Machine-learning estimates, not calculations

| Formula | System | Theory | E_B (neutral) [eV] |
|---|---|---|---|
| monoclinic HfO2 | Mn on Hf's site next to Zr on Hf's site | estimated HSE06 | 0.01 |